Values estimated by a neural network for known or invented materials (not simulated directly).

Calculations on orthorhombic BaCuSrO3 in #63 (at 300 K) with ML-DFT (r2SCAN) yield a volumetric heat capacity at constant volume of 2.22 MJ/(m³ K). Calculations on orthorhombic BaBeZnS3 in #63 (at 300 K) with ML-DFT (r2SCAN) yield a volumetric heat capacity at constant volume of 1.73 MJ/(m³ K).